A fitted model's guesses for real and hypothetical materials (not simulated directly):

With ML-r2SCAN+rVV10 with HSE06 band edges, we obtain for the Cu(111)/SiO₂(001) (α-cristobalite type) interface an electron Schottky barrier of 3.45 eV.